Estimated by a model fitted to DFT

When the cubic RuS2 (100)/cubic RbBr (100) interface is calculated with surrogate r2SCAN+rVV10, the work of separation (WoS) is 0.3 J m-2.
We ran surrogate r2SCAN+rVV10 on the cubic Ge (111)/SnSe (100) (Pnma) interface and found that its work of separation (WoS) is 0.82 J m-2.
We ran surrogate r2SCAN+rVV10 on the cubic YPd3 (111)/cubic V3Ge (111) interface and found that its work of separation (WoS) is 3.3 J m-2.
When the tetragonal Nb4N5 (100)/tetragonal Ba2SnO4 (001) interface is calculated with surrogate r2SCAN+rVV10 (remark: this method failed a lab check: work of separation), the work of separation (WoS) is 1.39 J m-2.
When Li (110) bonded to Li3PO4 (110) is calculated with surrogate r2SCAN+rVV10 (remark: this method failed a lab check: a work of adhesion's change between two substrates), the interfacial cleavage energy is 0.72 J m-2.
When the pyrochlore Ca2Ta2O7 (100)/tetragonal SnO (001) interface is calculated with surrogate r2SCAN+rVV10, the work of separation (WoS) is 0.52 J m-2.
When the tetragonal TiAl3 (101)/hexagonal PbI2 (0001) [4H polytype] interface is calculated with surrogate r2SCAN+rVV10 (remark: this method failed a lab check: work of separation), the work of separation (WoS) is 0.88 J m-2.
When the cubic GaAs (100)/orthorhombic PdP2O6 (010) interface is calculated with surrogate r2SCAN+rVV10, the work of separation (WoS) is 0.68 J m-2.